ML estimates for possibly hypothetical materials (not first-principles results)

Eu2CaAs2 in P21/c
functional: ML-r2SCAN+rVV10
elastic constant (C12): 28 GPa

ZnHg6Cr2 in R-3m, no. 166
functional: ML-r2SCAN meta-GGA
interband ε2 (3 eV): 14.8

CuNiO4 in I4_1md, no. 109
functional: ML-r2SCAN meta-GGA
magnon bandwidth: 368 meV

PbRh7Cu24 in Imm2, no. 44
functional: ML-r2SCAN meta-GGA
density: 10.3 g/cm³